Machine-learning estimates, not calculations

estimated DFT-HSE06 predicts that Co$_{\mathrm{i}}$ diffusion in zinc-blende ZnTe [F$\bar{4}$3m] (net charge 0) has a migration barrier of 0.33 eV.
surrogate DFT-HSE06 gives vacancy-mediated Re diffusion on the Si sublattice in 4H-carborundum [P6$_{3}$mc] (singly negative) a migration barrier of 4.44 eV.
ML-predicted DFT-r2SCAN predicts that Zr migration by the vacancy mechanism in Ag [Fm-3m] (fcc, on Ag's site, paired with a vacancy of Ag) has a migration barrier of 0.74 eV.
estimated DFT-HSE06 gives Br$_{\mathrm{i}}$ diffusion in wurtzite zinc(II) oxide [P6$_{3}$mc] (triply positive) a migration barrier of 1.05 eV.
surrogate DFT-r2SCAN gives Pt migration by the interstitial mechanism in InGaZnO4 [P2/m] (ordered crystalline, charge 0) a migration barrier of 1.27 eV.
ML-DFT-HSE06 predicts that S$_{\mathrm{i}}$ diffusion in orthorhombic disilicon dinitride oxide [Cmc2$_{1}$] (doubly positive) has a migration barrier of 0.93 eV.
estimated DFT-HSE06 gives He migration by the interstitial mechanism in Ga2O3 [C2/m] (β-phase, charge 0) a migration barrier of 0.53 eV.
surrogate DFT-r2SCAN predicts that vacancy-mediated Ca diffusion on the Si sublattice in diamond-cubic elemental silicon [Fd$\bar{3}$m] (singly negative) has a migration barrier of 2.41 eV.